crystal	space group	method	negative of the ratio of the real to the imaginary part of the permittivity at 633 nm
Ca2Cd3InGa4	P-4m2	ML-r2SCAN	0.1
Al3In4	R-3	ML-r2SCAN	2.6
Y2Ag3GaZn4	P-4m2	ML-r2SCAN	1.4
Rh7Te2	P-31m	ML-r2SCAN	0.3
PdMn4	Immm	ML-r2SCAN	0.0
SrPd3Si2	Imma	ML-r2SCAN	0.1
BaSrPdIn	R3m	ML-r2SCAN+rVV10	1.0
La2AlSn2	C2/m	ML-r2SCAN	0.0
Mg4Pt3Fe	I4/mmm	ML-r2SCAN	0.7
Sc2Pd4In3	C2/m	ML-r2SCAN	0.2
MgCu3Al9	C2/m	ML-r2SCAN	1.0
ZnIn3CuPt5	P-62m	ML-r2SCAN	0.4
SiIrAu2	Cmmm	ML-r2SCAN	0.1
PtFe2In7	P3m1	ML-r2SCAN	0.2
La4S3Li	Pmm2	ML-r2SCAN	0.7
Mg4Zn2Ni3Rh3Au2	P-4	ML-r2SCAN	0.4
CaYSn4	Immm	ML-r2SCAN	0.2
ordered IrGe0.5Si0.5	P21/m	ML-r2SCAN	0.0
Ca3NiHg3	C2/m	ML-r2SCAN	0.6
ZnFe2Ag	P-3m1	ML-r2SCAN	0.5
Mg3Ti2Ga10Co2	C2/m	ML-r2SCAN	0.0
La5PdAg2	Pbam	ML-r2SCAN	0.6
Hf7Co5Cu3AgAu	Cm	ML-r2SCAN	0.0
UPd7Sn2	I4/mmm	ML-r2SCAN	0.0